Surrogate-model predictions

* monoclinic ordered Hf0.5Zr0.5O2 (Pc), V_Zr–Ca_Zr center, an ordered alloy: ML-hybrid DFT (HSE06) (remark: shallow levels aren't counted) ε(2-/3-) − Ev 1.99 eV
* beta-gallium oxide, Ti_Ga–B_Ga center: ML-predicted hybrid DFT (HSE06) (remark: shallow levels aren't counted) ε(2+/+) − Ev 0.29 eV